Machine-learning estimates for known or invented materials (not simulated directly)

At the ML-r²SCAN level, a dilute Rh solute in Hf [P63/mmc] shows a solution energy E_sol (elemental solute reference) of -0.2 eV.

At the ML-DFT-LDA level, YMnCo4 [I-4m2] shows an estimated band gap E_g of 0.0 eV.

At the ML-r²SCAN+U level, MgTaO3 [Pnma] (remark: without LO-TO splitting) shows a highest-frequency Γ mode without LO–TO splitting of 758 cm^-1.

At the ML-r²SCAN level, U3Ni6HgW9 [P6/mmm] shows an estimated band gap E_g of 0.0 eV.

According to ML-r²SCAN, Y2Ga9Sn [P4/mmm] has a ħω_p of 5.8 eV.

At the ML-r²SCAN+U level, LiUF6 [P42/mcm] shows a CBM effective mass of 25 mₑ.

At the ML-r²SCAN+rVV10 with HSE06 band edges level, a graphite contact to single-layer BiOI (remark: this method failed a lab check) shows an n-type SBH of -0.1 eV.

At the ML-r²SCAN+U level, BaZn3Cd4Ge4Se16 [P1] shows a ΔH_f of -0.7 eV/atom.

According to ML-r²SCAN with hybrid band edges, amorphous Sr0.5Ti0.5O0.91N0.39 on InGaAs2 (remark: a learned potential made the glass; this method failed a lab check) has a conduction band discontinuity ΔE_c (positive if higher in Sr0.5Ti0.5O0.91N0.39) of 2.2 eV.

According to ML-r²SCAN, Nd2MnO5 [I4/m] has a CBM effective mass of 1.9 mₑ.

According to ML-r²SCAN, HfZr2Ga(001) surface [P4/mmm] has a surface energy σ of 1.8 J/m^2.

According to ML-r²SCAN+rVV10, amorphous Si–Ge–Hf–O (18 at.% Si, 8 at.% Ge, 7.3 at.% Hf and 66.7 at.% O) (remark: a learned potential made the glass) has a Young's modulus E of 66 GPa.

At the ML-HSE level, Ti2Ni2AuSb [I-42d] shows an estimated band gap E_g of 0.6 eV.

At the ML-r²SCAN+U+rVV10 level, CrTiWO7 [P-3] shows a ΔH_f of -2.4 eV/atom.

According to ML-r²SCAN+rVV10, Se25H27V3O4 [P1] has a CBM effective mass of 12 mₑ.

According to ML-r²SCAN+rVV10 with HSE06 band edges, Pd(001) on SnO2(100) (rutile structure) has an n-type SBH of 0.0 eV.